Machine-learning estimates for possibly hypothetical materials.

Hg0.25Cd0.6875Mg0.0625Se0.4375Te0.5625/CdS0.5625Se0.4375 on InP(001) was studied in ML-HSE06+SOC (remark: this method failed a lab check), where its valence-band offset (first layer minus the second layer) equals 1.11 eV. the AlSb–In0.125Al0.875As0.375Sb0.625 heterointerface, strained to In0.6875Ga0.3125Sb (001) was studied in ML-HSE06+SOC (remark: this method failed a lab check), where its valence-band offset (first layer minus the second layer) equals -0.03 eV. the AlSb0.375As0.625–In0.6875Al0.3125As0.125P0.875 heterointerface, strained to AlAs0.375Sb0.625 (001) was studied in ML-HSE06+SOC (remark: this method failed a lab check), where its valence-band offset (first layer minus the second layer) equals 0.33 eV. the In0.5Al0.3125Ga0.1875As–CdSe heterointerface, strained to InP (001) was studied in ML-HSE06+SOC (remark: this method failed a lab check), where its valence-band offset (first layer minus the second layer) equals 0.57 eV. Within ML-HSE06+SOC, the In0.375Ga0.625As0.9375Sb0.0625–Al0.5Ga0.5As0.0625P0.9375 heterointerface, strained to GaAs0.5Sb0.5 (001) (remark: this method failed a lab check) is found to have a valence-band offset (first layer minus the second layer) of 0.40 eV. the In0.0625Ga0.9375As0.5P0.5–GaP0.375As0.625 heterointerface, strained to GaAs0.9375P0.0625 (001) was studied in ML-HSE06+SOC (remark: this method failed a lab check), where its valence-band offset (first layer minus the second layer) equals -0.06 eV. the Cd0.625Mg0.375S0.5625Te0.4375–AlSb0.5625As0.4375 heterointerface, strained to CdS0.5625Se0.4375 (001) was studied in ML-HSE06+SOC (remark: this method failed a lab check), where its valence-band offset (first layer minus the second layer) equals -0.80 eV. AlSb/Al0.6875Ga0.3125As0.5Sb0.5 on GaSb(001) was studied in ML-HSE06+SOC (remark: this method failed a lab check), where its valence-band offset (first layer minus the second layer) equals 0.02 eV. the Mg0.25Cd0.75Te–CdTe heterointerface, strained to MgTe (110) was studied in ML-HSE06+SOC (remark: this method failed a lab check), where its valence-band offset (first layer minus the second layer) equals -0.18 eV. Within ML-HSE06+SOC, the Cd0.3125Zn0.6875Se–ZnTe0.25Se0.75 heterointerface, strained to GaAs (001) (remark: this method failed a lab check) is found to have a valence-band offset (first layer minus the second layer) of -0.38 eV. Al0.6875Ga0.3125As0.6875P0.3125/Ge on GaAs(001) was studied in ML-HSE06+SOC (remark: this method failed a lab check), where its valence-band offset (first layer minus the second layer) equals -1.13 eV. the Al0.375In0.625Sb–In0.4375Al0.375Ga0.1875Sb heterointerface, strained to GaSb (001) was studied in ML-HSE06+SOC (remark: this method failed a lab check), where its valence-band offset (first layer minus the second layer) equals 0.06 eV.